{"formula": "scheelite-type HfGeO4(001)/Mg(0001) interface", "xc": "ML-r2SCAN+rVV10 with HSE06 band edges", "electron barrier [eV]": 1.37}
{"formula": "paratellurite-type TeO2(100)/Ag(111) interface", "xc": "ML-r2SCAN+rVV10 with HSE06 band edges", "electron barrier [eV]": 1.57}